Estimates, from a fitted model

Columns: ML-estimated electron affinity [electron-volts]; ML-estimated band-gap energy [electron volts]; ML-estimated thermal conductivity [W/(m K)]; ML-estimated Debye temperature [kelvin]
Zn₁.₆₂Sn₀.₃₈N₂ (zinc tin nitride): 4.0, 1.52, 13.7, 471
Hg₂Co₃S₄Se: 4.5, 0.91, 1.66, 228
As₀.₇₁P₀.₂₉: 4.1, 0.22, 7.2, 248
C₄O₁₅Sb₂Y₂: 2.9, 4.86, 3.42, 420
Yb2W4O11: 3.9, 0.96, 4.99, 372
TlCu₃Se₂ (thallium copper selenide): 3.5, 0.78, 0.54, 161
Y₂CrN₃ (yttrium chromium nitride): 2.5, 0.93, 5.3, 555
N₂Sn₀.₆₇Zn₁.₃₃ (P6₃mc): 4.3, 1.49, 23.5, 464